Surrogate-model predictions

* zinc-blende InP, Al interstitial [+3]: ML-r2SCAN migration enthalpy 1.46 eV